Surrogate-model predictions:

ML-r2SCAN meta-GGA run on Zr4InPd2P (P-6m2) finished: E_f = -0.8 eV atom⁻¹
ML-r2SCAN meta-GGA run on Ge5Pd7Pt17Rh7 (Cc) finished: E_f = -0.2 eV atom⁻¹